Values estimated by a neural network for possibly hypothetical materials

| Compound | Space group | Theory | Electron effective mass [mₑ] |
|---|---|---|---|
| Co3TaB2S6O25 | C2/c | ML-r2SCAN+U | 40 |
| C10H12BrNO2 | P21 | ML-r2SCAN+rVV10 | 6 |